Task: estimate the ML-DFT (r2SCAN) result for BaBON (011) (#14) (from the bulk band edges).
Answer: ionization energy 3.35 eV

Task: estimate the ML-r²SCAN+U result for NiPbO3 (01-12) (#148) (from the bulk band edges).
Answer: ionization energy 6.40 eV

Q: What does ML-DFT (r2SCAN) give for LaIrO3 (100) (#62) (from the bulk band edges)?
A: The ionization energy is 4.16 eV.

Task: estimate the ML-hybrid DFT (HSE06) result for As2TeS2 (100) (#14) (from the bulk band edges).
Answer: ionization energy 5.65 eV

Task: estimate the ML-hybrid DFT (HSE06) result for the (100) surface of Cs2TaI6 (Fm-3m) (from the bulk band edges).
Answer: ionization energy 4.91 eV

Q: What does ML-DFT (r2SCAN) give for Sr2ErBiO6 (10-1) (#14) (from the bulk band edges) (remark: 4f levels left out)?
A: The ionization energy is 6.29 eV.

Task: estimate the ML-hybrid DFT (HSE06) result for the (110) face of Mg2P2O7 (magnesium pyrophosphate) (#14) (from the bulk band edges).
Answer: ionization energy 8.49 eV

Task: estimate the ML-hybrid DFT (HSE06) result for the (11-1) surface of Ba7In4Te13 (C2/c) (from the bulk band edges).
Answer: ionization energy 5.03 eV

Q: What does ML-r²SCAN+rVV10 give for MgSiS3 (010) (#14) (from the bulk band edges)?
A: The ionization energy is 6.70 eV.

Task: estimate the ML-hybrid DFT (HSE06) result for the (001) surface of LaBiO4 (P2/c) (from the bulk band edges).
Answer: ionization energy 7.74 eV

Q: What does ML-hybrid DFT (HSE06) give for MgBe2N2 (0001) (#164) (from the bulk band edges)?
A: The ionization energy is 4.90 eV.

Q: What does ML-hybrid DFT (HSE06) give for Bi2Ge2O7 (100) (#227) (from the bulk band edges)?
A: The ionization energy is 6.26 eV.

Task: estimate the ML-hybrid DFT (HSE06) result for HgZn2Te2Se (100) (#36) (from the bulk band edges).
Answer: ionization energy 5.59 eV

Task: estimate the ML-DFT (r2SCAN) result for SnBr2F2 (100) (#139) (from the bulk band edges).
Answer: ionization energy 7.82 eV

Q: What does ML-r²SCAN+rVV10 give for InSb2Se4F (20-1) (#12) (from the bulk band edges)?
A: The ionization energy is 5.58 eV.

Q: What does ML-DFT (r2SCAN) give for KRhF6 (01-12) (#148) (from the bulk band edges)?
A: The ionization energy is 7.98 eV.

Q: What does ML-r²SCAN+rVV10 give for La3AgSb2Te2 (012) (#24) (from the bulk band edges)?
A: The ionization energy is 4.21 eV.

Q: What does ML-DFT (r2SCAN) give for CsNpTaO6 (010) (#74) (from the bulk band edges)?
A: The ionization energy is 5.24 eV.

Q: What does ML-r²SCAN+rVV10 give for the (100) surface of Rb3InSe3 (P213) (from the bulk band edges)?
A: The ionization energy is 4.10 eV.

Q: What does ML-hybrid DFT (HSE06) give for CsGaP (20-1) (#12) (from the bulk band edges)?
A: The ionization energy is 1.92 eV.

Q: What does ML-hybrid DFT (HSE06) give for CuSrV4O12 (31-1) (#5) (from the bulk band edges)?
A: The ionization energy is 8.83 eV.

Q: What does ML-DFT (r2SCAN) give for Na2ZnSiSe4 (101) (#82) (from the bulk band edges)?
A: The ionization energy is 5.26 eV.

Task: estimate the ML-hybrid DFT (HSE06) result for the (0001) face of Cs2SeO3 (cesium selenite) (#164) (from the bulk band edges).
Answer: ionization energy 4.84 eV

Q: What does ML-DFT (r2SCAN) give for Nd4O5Se (10-1) (#6) (from the bulk band edges) (remark: 4f levels left out)?
A: The ionization energy is 4.53 eV.

Task: estimate the ML-hybrid DFT (HSE06) result for NiSb2Cl12 (001) (#2) (from the bulk band edges).
Answer: ionization energy 8.79 eV

Task: estimate the ML-hybrid DFT (HSE06) result for ZnVO3 (100) (#63) (from the bulk band edges).
Answer: ionization energy 6.81 eV

Task: estimate the ML-r²SCAN+U result for the (100) surface of LiCdVO4 (Cmcm) (from the bulk band edges).
Answer: ionization energy 7.46 eV

Task: estimate the ML-hybrid DFT (HSE06) result for ZnCdTe2 (111) (#38) (from the bulk band edges).
Answer: ionization energy 5.56 eV

Q: What does ML-hybrid DFT (HSE06) give for InSbSe3 (001) (#12) (from the bulk band edges)?
A: The ionization energy is 5.76 eV.

Task: estimate the ML-r²SCAN+rVV10 result for Ra16Mn7CdS24 (021) (#4) (from the bulk band edges).
Answer: ionization energy 3.73 eV

Task: estimate the ML-hybrid DFT (HSE06) result for the (01-12) face of MgCr2O7 (magnesium dichromate) (#166) (from the bulk band edges).
Answer: ionization energy 9.87 eV

Task: estimate the ML-hybrid DFT (HSE06) result for the (211) surface of BaCuF4 (I4/mcm) (from the bulk band edges).
Answer: ionization energy 8.22 eV